Estimated by a model fitted to DFT

When body-centered tetragonal In(101) covered by hexagonal AuSn(0001) is calculated with ML-r2SCAN+rVV10, the ideal work of separation is 1.87 J/m2.
When rhombohedral RbTmO2(0001) covered by orthorhombic Zr3AlN(001) is calculated with ML-r2SCAN+rVV10 (remark: this method failed a lab check: work of separation), the ideal work of separation is 0.4 J/m2.
When hexagonal Hf2S(0001) covered by rock-salt PaAs(100) is calculated with ML-r2SCAN+rVV10, the ideal work of separation is 2.88 J/m2.
We ran ML-r2SCAN+rVV10 on trigonal Ho2O2Se(01-11) covered by tetragonal TaAs(001) (remark: this method failed a lab check: work of separation) and found that its ideal work of separation is 1.69 J/m2.
When tetragonal MnF2(100) covered by bcc Mo(110) is calculated with ML-r2SCAN+rVV10 (remark: this method failed a lab check: work of separation), the ideal work of separation is 1.55 J/m2.
When trigonal HfS2(0001) covered by monoclinic ZrTe3(001) is calculated with ML-r2SCAN+rVV10 (remark: this method failed a lab check: work of separation), the ideal work of separation is 0.26 J/m2.
We ran ML-r2SCAN+rVV10 on rhombohedral BaTiF6(10-10) covered by monoclinic Lu2WO6(001) and found that its ideal work of separation is 0.83 J/m2.
When orthorhombic Ru5Si3(100) covered by rhombohedral PtTe(0001) is calculated with ML-r2SCAN+rVV10, the ideal work of separation is 2.06 J/m2.
We ran ML-r2SCAN+rVV10 on tetragonal CdGeAs2(100) covered by cubic ZnGa2O4(100) and found that its ideal work of separation is 1.43 J/m2.
When cubic SnF3(110) covered by γ-Sr2GeSe4(100) is calculated with ML-r2SCAN+rVV10, the ideal work of separation is 0.69 J/m2.
When Fm-3m Co2FeAl(110) on P4/nmm SmSF(001) is calculated with ML-r2SCAN+rVV10 (remark: this method failed a lab check: work of separation), the ideal work of separation is 1.64 J/m2.
We ran ML-r2SCAN+rVV10 on orthorhombic La3TaO7(110) covered by cubic Si(111) and found that its ideal work of separation is 1.77 J/m2.
When Pm-3m SmRh(110) on Cmcm V2B3(010) is calculated with ML-r2SCAN+rVV10, the ideal work of separation is 3.72 J/m2.
When cubic TiIr3(110) covered by hexagonal NbSi2(10-10) is calculated with ML-r2SCAN+rVV10, the ideal work of separation is 5.85 J/m2.
When orthorhombic ZrPtGe(001) covered by cubic YZn(111) is calculated with ML-r2SCAN+rVV10, the ideal work of separation is 3.42 J/m2.
When fcc Ac(110) covered by cubic NiAl(110) is calculated with ML-r2SCAN+rVV10, the ideal work of separation is 2.09 J/m2.
We ran ML-r2SCAN+rVV10 on bcc Li(110) covered by tetragonal HfSiS(001) and found that its ideal work of separation is 1.19 J/m2.
When tetragonal TeO2(101) covered by orthorhombic Co2Si(001) is calculated with ML-r2SCAN+rVV10 (remark: this method failed a lab check: work of separation), the ideal work of separation is 1.48 J/m2.
When trigonal HfSe2(0001) covered by cubic TaC(100) is calculated with ML-r2SCAN+rVV10 (remark: this method failed a lab check: work of separation), the ideal work of separation is 0.87 J/m2.
We ran ML-r2SCAN+rVV10 on R-3m Sb(0001) on Pnnm CrB4(101) and found that its ideal work of separation is 1.25 J/m2.
We ran ML-r2SCAN+rVV10 on R-3c LaAlO3(01-12) on P4/nmm BiOCl(001) and found that its ideal work of separation is 0.44 J/m2.
When the Au(001)/Al2SiO5(001) interface is calculated with ML-r2SCAN+rVV10 (remark: this method failed a lab check: a work of adhesion's change between two substrates), the ideal work of separation is 0.68 J/m2.
When orthorhombic PdF4(100) covered by antifluorite Li2O(111) is calculated with ML-r2SCAN+rVV10, the ideal work of separation is 1.98 J/m2.
We ran ML-r2SCAN+rVV10 on orthorhombic Ca3GeO(110) covered by β-YSF(0001) and found that its ideal work of separation is 1.61 J/m2.